Estimated by a model fitted to DFT

Calculations on P6/mmm ScB2(11-20) on Fd-3m LuRh2(110) with ML-estimated r2SCAN+rVV10 yield a work per unit area to separate the interface into two free surfaces of 4.46 J m⁻².
With ML-estimated r2SCAN+rVV10, we obtain for cubic CoGa (110) deposited on tetragonal Si3Ge (110) [diamond structure (100)] (remark: this method failed a lab check: work of separation) a work per unit area to separate the interface into two free surfaces of 2.56 J m⁻².
With ML-estimated r2SCAN+rVV10, we obtain for cubic Pt (110) deposited on orthorhombic DyCl3 (010) (remark: this method failed a lab check: work of separation) a work per unit area to separate the interface into two free surfaces of 0.8 J m⁻².
Calculations on W (100) [Pm-3n] deposited on cubic Al (111) with ML-estimated r2SCAN+rVV10 yield a work per unit area to separate the interface into two free surfaces of 4.27 J m⁻².